Estimates for ideal, clean interfaces

Within ML-predicted r2SCAN+rVV10, hexagonal ZrNi$_{3}$ (10$\bar{1}$1) on a tetragonal manganese(II) fluoride (100) substrate (remark: this method failed a lab check: work of separation) is found to have a work of separation (WoS) of 1.92 J/m2.
cubic LaPd$_{3}$ (110) on a hexagonal rhenium (0001) substrate was studied in ML-predicted r2SCAN+rVV10, where its work of separation (WoS) equals 3.47 J/m2.
Within ML-predicted r2SCAN+rVV10, hexagonal niobium nitride (10$\bar{1}$0) on a cubic cobalt monosilicide (110) substrate is found to have a work of separation (WoS) of 2.53 J/m2.
Within ML-predicted r2SCAN+rVV10, cubic VTc (111) on a rhombohedral thallium antimony telluride (0001) substrate (remark: this method failed a lab check: work of separation) is found to have a work of separation (WoS) of 1.59 J/m2.
Within ML-predicted r2SCAN+rVV10, R-3m Bi(0001) on C2/c LaNbO4(010) (remark: this method failed a lab check: work of separation) is found to have a work of separation (WoS) of 0.35 J/m2.
Within ML-predicted r2SCAN+rVV10, monoclinic Nb$_{2}$Se$_{3}$ (10$\bar{1}$) on a rhombohedral boron (11$\bar{2}$0) substrate (remark: this method failed a lab check: work of separation) is found to have a work of separation (WoS) of 1.63 J/m2.
hexagonal AuSn (0001) on a trigonal platinum diselenide (0001) substrate was studied in ML-predicted r2SCAN+rVV10, where its work of separation (WoS) equals 0.77 J/m2.
Within ML-predicted r2SCAN+rVV10, orthorhombic zirconium monogermanide (001) on a cubic LaNi$_{2}$ (110) substrate is found to have a work of separation (WoS) of 2.76 J/m2.
Pnma IrSi(011) on Fd-3m ZrW2(100) was studied in ML-predicted r2SCAN+rVV10, where its work of separation (WoS) equals 4.88 J/m2.
cubic ZrMo$_{2}$ (111) on a hexagonal ruthenium (10$\bar{1}$1) substrate was studied in ML-predicted r2SCAN+rVV10, where its work of separation (WoS) equals 6.17 J/m2.
Within ML-predicted r2SCAN+rVV10, cubic NdPt$_{2}$ (110) on a rhombohedral LaCuO$_{3}$ (11$\bar{2}$0) substrate is found to have a work of separation (WoS) of 4.25 J/m2.
Within ML-predicted r2SCAN+rVV10, orthorhombic dimolybdenum carbide (101) on a cubic potassium hexachloroplatinate (111) substrate (remark: this method failed a lab check: work of separation) is found to have a work of separation (WoS) of 1.78 J/m2.
Within ML-predicted r2SCAN+rVV10, an osmium (0001) coating on rhenium diboride-structured rhenium diboride (10$\bar{1}$0) (remark: this method has passed no lab check, and failed one on pairs that react) is found to have an interfacial cleavage energy of 5.23 J/m2.
P63/mmc Sm(0001) on I-42m Cu2CdSnTe4(001) was studied in ML-predicted r2SCAN+rVV10 (remark: this method failed a lab check: work of separation), where its work of separation (WoS) equals 1.98 J/m2.
monoclinic CuAl (001) on a trigonal BaMg$_{2}$Sb$_{2}$ (0001) substrate was studied in ML-predicted r2SCAN+rVV10 (remark: this method failed a lab check: work of separation), where its work of separation (WoS) equals 1.5 J/m2.
monoclinic Pt$_{3}$Si (11$\bar{1}$) on a silica (101) (I$\bar{4}$2d) substrate was studied in ML-predicted r2SCAN+rVV10 (remark: this method failed a lab check: work of separation), where its work of separation (WoS) equals 2.29 J/m2.
tetragonal NbIr (101) on a rhombohedral diyttrium carbide (0001) substrate was studied in ML-predicted r2SCAN+rVV10, where its work of separation (WoS) equals 3.16 J/m2.
Within ML-predicted r2SCAN+rVV10, a rhodium (001) coating on CrB-structured yttrium monosilicide (010) (remark: this method has passed no lab check, and failed one on pairs that react) is found to have an interfacial cleavage energy of 3.67 J/m2.
Within ML-predicted r2SCAN+rVV10, hexagonal Ti$_{2}$GaN (0001) on a rhombohedral RbDyS$_{2}$ (10$\bar{1}$4) substrate (remark: this method failed a lab check: work of separation) is found to have a work of separation (WoS) of 1.95 J/m2.
Within ML-predicted r2SCAN+rVV10, Fm-3m ThSe(100) on Fm-3m LuN(100) (remark: this method failed a lab check: work of separation) is found to have a work of separation (WoS) of 0.73 J/m2.
Within ML-predicted r2SCAN+rVV10, tetragonal niobium phosphide (001) on an orthorhombic lead bromide (001) substrate (remark: this method failed a lab check: work of separation) is found to have a work of separation (WoS) of 1.53 J/m2.
Within ML-predicted r2SCAN+rVV10, cubic PdGa (100) on a tetragonal Ba$_{2}$HfS$_{4}$ (001) substrate (remark: this method failed a lab check: work of separation) is found to have a work of separation (WoS) of 1.16 J/m2.
Within ML-predicted r2SCAN+rVV10, cubic niobium carbide (100) on a cubic potassium bromide (110) substrate (remark: this method failed a lab check: work of separation) is found to have a work of separation (WoS) of 0.43 J/m2.
orthorhombic nickel monoboride (010) on a cubic ZrCoBi (110) substrate was studied in ML-predicted r2SCAN+rVV10 (remark: this method failed a lab check: work of separation), where its work of separation (WoS) equals 2.47 J/m2.
orthorhombic ruthenium diboride (100) on a trigonal Ge$_{2}$As$_{2}$Te$_{5}$ (0001) substrate was studied in ML-predicted r2SCAN+rVV10 (remark: this method failed a lab check: work of separation), where its work of separation (WoS) equals 1.07 J/m2.
hexagonal Ti$_{2}$GaN (0001) on a rhombohedral Sr$_{3}$P$_{2}$O$_{8}$ (0001) substrate was studied in ML-predicted r2SCAN+rVV10 (remark: this method failed a lab check: work of separation), where its work of separation (WoS) equals 0.46 J/m2.
cubic aluminum (111) on a cubic germanium (100) substrate was studied in ML-predicted r2SCAN+rVV10 (remark: this method failed a lab check: work of separation), where its work of separation (WoS) equals 1.57 J/m2.
Within ML-predicted r2SCAN+rVV10, orthorhombic tantalum iridium telluride (001) on an orthorhombic zirconium disilicide (010) substrate is found to have a work of separation (WoS) of 1.41 J/m2.
Within ML-predicted r2SCAN+rVV10, cubic SrMg (110) on an orthorhombic titanium monosilicide (001) substrate is found to have a work of separation (WoS) of 1.78 J/m2.
Within ML-predicted r2SCAN+rVV10, cubic beryllium selenide (111)A on a trigonal SrMg$_{2}$N$_{2}$ (0001) substrate is found to have a work of separation (WoS) of 2.07 J/m2.
Within ML-predicted r2SCAN+rVV10, an Al$_{3}$Sc (111) coating on Ru-terminated caesium chloride-structured ruthenium monosilicide (111) (remark: this method has passed no lab check, and failed one on pairs that react) is found to have an interfacial cleavage energy of 3.68 J/m2.
Within ML-predicted r2SCAN+rVV10, cubic niobium-germanium (110) on an orthorhombic dimolybdenum carbide (010) substrate is found to have a work of separation (WoS) of 5.38 J/m2.